Fr2Cs2TaNbS2Br10 (P-1)
functional: ML-r2SCAN+rVV10
hole eff. mass (c direction): 4 m_0

K3Ca2H7 (I4/mmm)
functional: ML-r²SCAN
hole eff. mass (c direction): 9 m_0

Li2Mo2O7 (lithium dimolybdate) (Cmce)
functional: ML-r²SCAN
hole eff. mass (c direction): 8 m_0

C6F10Sn4 (P2_1/c)
functional: ML-r2SCAN+rVV10
hole eff. mass (c direction): 2.2 m_0

CdBe3Te4 (I-42m)
functional: ML-r2SCAN+rVV10
hole eff. mass (c direction): 0.7 m_0

CsTaN2 (I-42d)
functional: ML-r²SCAN
hole eff. mass (c direction): 1.3 m_0

SrCaZn2As3 (C2/m)
functional: ML-r²SCAN
hole eff. mass (c direction): 0.6 m_0

K2HgSnTe2S2 (Fmm2)
functional: ML-r2SCAN+rVV10
hole eff. mass (c direction): 1.3 m_0